Ba3CaSb2O9 (P-3m1, no. 164) was studied in ML-r2SCAN + SOC, where its valence-band spin splitting Δ_v equals 0.00 meV.

Within ML-r²SCAN, RbBaF6 (Pm-3, no. 200) is found to have an elastic tensor component C44 of 12.1 GPa.